Surrogate-model predictions for materials that may not exist (not simulated directly).

We ran ML-r2SCAN+rVV10 on an Y₂Sc₃S₄(101̄2) slab in P3̄m1, No. 164 and found that its surface energy is 0.97 J/m2. When an YMgInSe₄(110) slab in P4₁22, No. 91 is calculated with ML-r2SCAN+rVV10, the ionization energy is 5.87 eV. When RbNb₂NS₁₀ in C2/c, No. 15 is calculated with ML-r2SCAN+rVV10, the hole mass is 4.7 m_e. When As₁₂Ge₁₁Sb₁₀Te₆₇ glass is calculated with ML-r2SCAN+D3 (remark: a learned potential made the glass), the predicted gap without tail states is 0.94 eV.